PrOI (001) [P4/nmm] on top of ZrO2 (001) [P42/nmc] by ML-r²SCAN+rVV10 with HSE06 band edges (remark: 4f levels left out) -> valence band offset E_v(PrOI) − E_v(ZrO2) 1.94 eV